Machine-learning estimates, not calculations

formula; symmetry; case; method; migration barrier [eV]
cuprite cuprous oxide; Pn3̄m; interstitial molybdenum (Moᵢ) diffusion, 1+ charge state; estimated DFT-HSE06; 0.79
α-quartz germanium dioxide; P3₁21; interstitial antimony (Sbᵢ) diffusion, 1- charge state; ML-predicted DFT-r2SCAN; 0.92
3C-silicon carbide; F4̄3m; diffusion of carbon-site zinc via carbon vacancies, 4- charge state; ML-estimated DFT-HSE06; 4.82
zinc-blende ZnS; F4̄3m; interstitial hafnium (Hfᵢ) diffusion, 4+ charge state; ML-DFT-r2SCAN; 1.86
fluorite-type calcium fluoride; Fm3̄m; diffusion of calcium-site hafnium via calcium vacancies, neutral charge state; ML-estimated DFT-r2SCAN; 2.56
tetragonal strontium titanate; I4/mcm; interstitial tantalum (Taᵢ) diffusion, 2+ charge state; estimated DFT-HSE06; 2.11
zinc-blende cadmium telluride; F4̄3m; interstitial tin (Snᵢ) diffusion, 1+ charge state; ML-estimated DFT-r2SCAN; 0.64
wurtzite beryllium oxide; P6₃mc; interstitial iron (Feᵢ) diffusion, 2+ charge state; ML-DFT-HSE06; 1.78
zinc-blende indium phosphide; F4̄3m; diffusion of indium-site copper via indium vacancies, 5- charge state; ML-DFT-r2SCAN; 1.73
rhombohedral lanthanum aluminate; R3̄c; interstitial silicon (Siᵢ) diffusion, 4+ charge state; estimated DFT-r2SCAN; 2.37
rock-salt titanium carbide; Fm3̄m; diffusion of carbon-site phosphorus via carbon vacancies; surrogate DFT-r2SCAN; 4.38
β-gallium oxide; C2/m; interstitial scandium (Scᵢ) diffusion, 3+ charge state; ML-estimated DFT-HSE06; 0.92
TiO2; P42/mnm; F migration by the interstitial mechanism, rutile, charge -1; ML-estimated DFT-r2SCAN; 0.36